{"formula": "Cr₄In₄TeSe₇", "sg": "Immm", "xc": "ML-r2SCAN", "cohesive energy with spin-orbit coupling [eV/atom]": 3.23}
{"formula": "Cs₄Al₂TlAg₆I₁₃", "sg": "P-1", "xc": "ML-r2SCAN+rVV10", "cohesive energy with spin-orbit coupling [eV/atom]": 2.58}